Surrogate-model predictions

* monoclinic HfO2 in P21/c, nearest-neighbor pair of a Mn interstitial and interstitial C: ML-estimated HSE06 (remark: shallow levels aren't counted) -1/-2 transition level relative to the CBM (downward) 1.32 eV